At the ML-DFT-r2SCAN level, crystalline TiIr/amorphous HfO2 (remark: a learned potential made the glass; this method failed a lab check) shows an effective work function of 4.08 eV. According to ML-DFT-r2SCAN, CuTc/amorphous SiO2 (remark: a learned potential made the glass; this method failed a lab check) has an effective work function of 4.05 eV. According to ML-DFT-r2SCAN, CaNi on amorphous SiO2 (remark: a learned potential made the glass; this method failed a lab check) has an effective work function of 3.00 eV. At the ML-DFT-r2SCAN level, PbSn on amorphous ZrO2 with 7 O/nm² between them (remark: a learned potential made the glass; this method failed a lab check) shows an effective work function of 4.72 eV.